Machine-learning estimates, not calculations

When a vacant carbon site complexed with an interstitial fluorine atom in 4H-CSi is calculated with ML-HSE06 hybrid DFT (remark: shallow levels aren't counted), the (2+/+) charge transition level below the CBM is 2.64 eV.
When magnesium on the hafnium site complexed with an interstitial manganese atom in baddeleyite-type HfO2 is calculated with ML-HSE06 hybrid DFT, the binding energy E_b for neutral pair from neutral constituents (isolated defects minus complex) is 5.5 eV.